Estimates from a network trained on simulations for known or invented materials.

Within ML-r²SCAN+SOC, C10H8BrN3O2 [P21/c] is found to have a conduction spin splitting of 0.0 meV. Within ML-r²SCAN+SOC, TlAlP2 (thallium aluminum phosphide) [I-42d] is found to have a conduction spin splitting of 0.0 meV. Within ML-r²SCAN+SOC, CsPaSe3 (cesium protactinium selenide) [Pm-3m] is found to have a conduction spin splitting of 0.0 meV. Cs3KNa2Cd3Se6 [P212121] was studied in ML-r²SCAN+SOC, where its conduction spin splitting equals 0.0 meV. Ba2H2S [I4/mmm] was studied in ML-r²SCAN+SOC, where its conduction spin splitting equals 0.0 meV. Within ML-r²SCAN+SOC, Ag2ThK2Se3S [Ama2] is found to have a conduction spin splitting of 0.1 meV. MgSrAsBr [R3m] was studied in ML-r²SCAN+SOC, where its conduction spin splitting equals 0.0 meV. MnB12S11O54 [P1] was studied in ML-r²SCAN+SOC, where its conduction spin splitting equals 0.0 meV. Within ML-r²SCAN+SOC, RhSbS [Pca21] is found to have a conduction spin splitting of 9.3 meV. Tl2PtC4N4Cl2 [P21/c] was studied in ML-r²SCAN+SOC, where its conduction spin splitting equals 0.0 meV. Cs3CeY3S8 (cesium cerium yttrium sulfide) [R-3m] was studied in ML-r²SCAN+SOC, where its conduction spin splitting equals 0.0 meV. Within ML-r²SCAN+SOC, K2Pb2S3 [I213] is found to have a conduction spin splitting of 104.6 meV.